1. Au4Br3F (Cmm2, no. 35): ML-r2SCAN+rVV10 shifted to the HSE06 gap refractive index at 589 nm 2.49
2. Sb12H8As2O4Cd (Fdd2, no. 43): ML-r2SCAN+rVV10 shifted to the HSE06 gap refractive index at 589 nm 3.59
3. Zn2SeO5 (C2/c, no. 15): ML-r2SCAN shifted to the HSE06 gap refractive index at 589 nm 2.01
4. SrV3I8 (C2/m, no. 12): ML-r2SCAN+U+rVV10 shifted to the HSE06 gap refractive index at 589 nm 2.09
5. LiPuSn2Br8 (P-1): ML-r2SCAN+rVV10 shifted to the HSE06 gap refractive index at 589 nm 2.06
6. Mg3VCl8 (R-3m): ML-r2SCAN+U+rVV10 shifted to the HSE06 gap refractive index at 589 nm 1.75
7. MgSeO3 (Pnma, no. 62): ML-r2SCAN shifted to the HSE06 gap refractive index at 589 nm 1.93
8. Cs2NaYSb2 (Ibam): ML-r2SCAN+rVV10 shifted to the HSE06 gap refractive index at 589 nm 3.10
9. Sr2NbVO6 (P-1, no. 2): ML-r2SCAN+U shifted to the HSE06 gap refractive index at 589 nm 2.34
10. LiCa2Mg2AgHg2F16 (C2/c): ML-r2SCAN shifted to the HSE06 gap refractive index at 589 nm 1.78
11. La2Si4CN6 (Pnma): ML-r2SCAN shifted to the HSE06 gap refractive index at 589 nm 2.40
12. TlAuHfO5 (P4212): ML-r2SCAN shifted to the HSE06 gap refractive index at 589 nm 2.42
13. C4H14N2O6S2Pt (C2/c, no. 15): ML-r2SCAN+rVV10 shifted to the HSE06 gap refractive index at 589 nm 1.73
14. NaNiAsF6 (P3, no. 143): ML-r2SCAN+U shifted to the HSE06 gap refractive index at 589 nm 1.57
15. BaLiPuS3 (Cmcm, no. 63): ML-r2SCAN shifted to the HSE06 gap refractive index at 589 nm 2.46
16. KLuGeSe3 (P21/m, no. 11): ML-r2SCAN+rVV10 shifted to the HSE06 gap refractive index at 589 nm 3.09